Approximate values from a learned model (not calculations)

| Formula | Symmetry | Method | Result |
|---|---|---|---|
| Be3Al2Sn3As8 | I-43m | ML-GGA-PBEsol | density 4.85 g/cm³ |
| AlGaSi4GeW | Cmme | ML-r²SCAN | colour CIELAB (L*) 77.3 |
| Ga3Bi | I4/mmm | ML-r2SCAN+rVV10 | interband ε2 (3 eV) 9.9 |
| Ni4Sn2PoSb2 | Pmc2_1 | ML-r²SCAN | lowest plasmon 16.4 eV |